PbHfO3/SrTiO3 heterojunction on a (001) CaTiO3 substrate | an ML model of a dielectric-dependent hybrid+SOC (remark: this method failed a lab check) | conduction band step from PbHfO3 to SrTiO3: -0.19 eV
La0.5Y0.5ScO3/BaGeO3 heterojunction on a (001) SrTiO3 substrate | an ML model of a dielectric-dependent hybrid+SOC (remark: this method failed a lab check) | conduction band step from La0.5Y0.5ScO3 to BaGeO3: -4.04 eV
SrHfO3/LaScO3 on Sr0.5Ca0.5HfO3(001) | an ML model of a dielectric-dependent hybrid+SOC (remark: this method failed a lab check) | conduction band step from SrHfO3 to LaScO3: 0.33 eV
β-(Al0.125Ga0.875)2O3/β-Al0.25In0.5Ga1.25O3 heterojunction on a (−201) β-Al0.25In0.25Ga1.5O3 substrate | an ML model of a dielectric-dependent hybrid+SOC (remark: this method failed a lab check) | conduction band step from β-Al0.25Ga1.75O3 to β-Al0.25In0.5Ga1.25O3: -0.12 eV
SrZr0.25Sn0.75O3/Ba0.5Ca0.5HfO3 heterojunction on a (001) SrHfO3 substrate | an ML model of a dielectric-dependent hybrid+SOC (remark: this method failed a lab check) | conduction band step from SrZr0.25Sn0.75O3 to Ba0.5Ca0.5HfO3: 0.91 eV
β-Al0.25In0.25Ga1.5O3/β-(Al0.75Ga0.25)2O3 heterojunction on a (010) β-Ga2O3 substrate | an ML model of a dielectric-dependent hybrid+SOC (remark: this method failed a lab check) | conduction band step from β-Al0.25In0.25Ga1.5O3 to β-Al1.5Ga0.5O3: 1.47 eV
β-(In0.25Ga0.75)2O3/β-(In0.125Ga0.875)2O3 heterojunction on a (001) β-Ga2O3 substrate | an ML model of a dielectric-dependent hybrid+SOC (remark: this method failed a lab check) | conduction band step from β-In0.5Ga1.5O3 to β-In0.25Ga1.75O3: 0.17 eV
PbZrO3/SrZr0.75Ti0.25O3 on KTaO3(001) | an ML model of a dielectric-dependent hybrid+SOC (remark: this method failed a lab check) | conduction band step from PbZrO3 to SrZr0.75Ti0.25O3: 0.52 eV
BaZr0.75Ti0.25O3/LaScO3 on PbHf0.5Sn0.5O3(001) | an ML model of a dielectric-dependent hybrid+SOC (remark: this method failed a lab check) | conduction band step from BaZr0.75Ti0.25O3 to LaScO3: 1.88 eV
β-Al1.25In0.25Ga0.5O3/β-AlIn0.5Ga0.5O3 on β-Ga2O3(001) | an ML model of a dielectric-dependent hybrid+SOC (remark: this method failed a lab check) | conduction band step from β-Al1.25In0.25Ga0.5O3 to β-AlIn0.5Ga0.5O3: -0.52 eV
PbTiO3/CaTiO3 heterojunction on a (001) Ba0.5Pb0.5TiO3 substrate | an ML model of a dielectric-dependent hybrid+SOC (remark: this method failed a lab check) | conduction band step from PbTiO3 to CaTiO3: 0.28 eV
PbTiO3/PbZr0.25Ge0.75O3 on SrHf0.75Ti0.25O3(001) | an ML model of a dielectric-dependent hybrid+SOC (remark: this method failed a lab check) | conduction band step from PbTiO3 to PbZr0.25Ge0.75O3: 0.44 eV